Properties predicted by machine learning for known or invented materials (not simulated directly).

Formula & Space group & Method & Young's modulus [GPa] \\
\hline
As$_2$Co$_3$Rh$_2$Si$_3$Y$_5$ & P6$_3$mc, no. 186 & ML-r²SCAN & 166 \\
Ir$_{12}$PtU$_4$ & Im$\bar{3}$m, no. 229 & ML-r²SCAN & 284 \\
CaO$_6$OsSr$_3$ & R$\bar{3}$c, no. 167 & ML-r²SCAN & 154 \\
CaO$_6$Sm$_2$Ti & P2$_1$/c, no. 14 & ML-r2SCAN+U & 193 \\